Machine-learning estimates, not calculations

surrogate r2SCAN+rVV10 gives P6/mmm LaCu2(10-10) on R-3m SrCN2(01-12) (remark: this method failed a lab check: work of separation) a work of separation of 1 J/m².